In place of calculations or measurements, all entries below give a machine-learned model's estimate of what the named method would yield. Some random noise has been added.

The dopant segregation energy obtained with ML-estimated r2SCAN for Li at an interstitial site sitting between the LaZn film and the SiGe (110) surface (remark: an idealized interface) is -0.7 eV.
Within the ML-estimated r2SCAN approximation, the interface segregation energy (lowest-energy interface site minus semiconductor bulk site) for the Sb-on-Si substitution at the boundary between Si (001) and a film of Ti (remark: an idealized interface) takes the value -0.67 eV.
If ML-estimated r2SCAN is used for the In_Si substitutional defect at the interface that Si (001) forms with Ti2Cu3 (remark: an idealized interface), the resulting bulk-to-interface transfer energy (dopant energy at the best interface site minus that in the semiconductor) is -1.72 eV.
In this work, the segregation energy (minimum dopant energy over interface sites minus its energy within the semiconductor) for the As-on-Ge substitution at the interface that Ge (001) forms with HfGe2 (C49) (remark: an idealized interface) at the ML-estimated r2SCAN level is about -1.92 eV.
For an extra Ti atom between lattice sites at an interface site in the Rh2Si/Si (110) stack (remark: an idealized interface), we find the ML-estimated r2SCAN interface segregation energy (referenced to the dopant inside the semiconductor, negative if the best interface site attracts it) to be -2.0 eV.
Density functional theory with ML-estimated r2SCAN puts the interface segregation energy (referenced to the dopant inside the semiconductor, negative if the best interface site attracts it) for a single Ru interstitial at the interface between Sb and SiGe (001) (remark: an idealized interface) at about -1.63 eV.
